ML-r²SCAN+rVV10 predicts that BaNa3Te3 in P63/m has an ε′(633 nm) of 3.2.
ML-r²SCAN gives Sb2MgLa3Ge4 in F222 a reflectance (λ = 650 nm) of 48.3 %.
ML-r²SCAN with HSE06 band edges predicts that 3C-SiC(110) covered by divanadium carbide (remark: this method failed a lab check) has a hole injection barrier of 1.76 eV.
ML-r²SCAN predicts that hexagonal Ga₃PdFe₂Y₃ in P6̄2m, #189 has an Im ε_inter at ħω = 0.5 eV of 62.
ML-r²SCAN predicts that the (100) face of orthorhombic RuKO₂ in Pna2₁, #33 has a predicted electronic band gap of the surface of 0.66 eV.
ML-r²SCAN+rVV10 with HSE06 band edges predicts that monoclinic niobium diarsenide (201̄) on a tetragonal silver gallium telluride (110) substrate (remark: this method failed a lab check) has a hole injection barrier of 0.55 eV.
ML-r²SCAN predicts that MgRh4Ir in C2/m has an elastic stiffness C12 of 167 GPa.
ML-r²SCAN gives triclinic PbPtIn₂Cd₁₂Zn₃Se₂₁ in P1̄, #2 an effective mass of the hole polaron of 1.75 mₑ.
ML-r²SCAN gives trigonal Ba₂MgP₂ in P3̄m1, #164 a centroid of the phonon DOS of 153 cm^-1.
ML-r²SCAN+rVV10 predicts that glassy Sn₀.₃₈In₀.₃₅Ta₀.₂Al₀.₀₇O₁.₈₉ (remark: a learned potential made the glass) has a mean cation coordination number of 5.74.
ML-r²SCAN predicts that Mg4Ni3Bi in R-3m has an Im ε_inter at ħω = 5 eV of 5.18.
ML-r²SCAN with spin–orbit coupling gives C10Rb7F3O3 in P-1 a spin-orbit-induced spin splitting in the valence band of 0.00 meV.
ML-r²SCAN predicts that tetragonal Sn₃Ru₄Ti in I4/mmm, #139 has a cohesive energy (E_coh) of 5.33 eV atom⁻¹.
ML-r²SCAN predicts that Zr2FePdSb2 in I-42d (at 300 K) has a thermal-conductivity-weighted median phonon lifetime of 16.3 ps.
ML-r²SCAN+rVV10 predicts that monoclinic C₁₉H₁₂VN₄O₄ in Cc, #9 has a ΔE to next VB (same spin) of 0.011 eV.
ML-r²SCAN predicts that Ca2IrPd3Al4 in P-4 has a fraction of incident sunlight absorbed by an opaque specimen of 30.7 %.